Surrogate-model predictions

ML-predicted r²SCAN+rVV10 run on I4/m Ta4N5(001)/Pnnm RuSb2(010) junction (remark: this method failed a lab check: work of separation) finished: work of separation = 1.37 J/m²
ML-predicted r²SCAN+rVV10 run on Ga(010) on MgSiN2(100) (remark: this method failed its lab check) finished: work of separation = 1.86 J/m²
ML-predicted r²SCAN+rVV10 run on I4/mmm MoSi2(110)/I4/mmm TaNi2(110) junction finished: work of separation = 4.79 J/m²
ML-predicted r²SCAN+rVV10 run on P4/mmm MnPt(101)/R-3m B6O(0001) junction (remark: this method failed a lab check: work of separation) finished: work of separation = 3.28 J/m²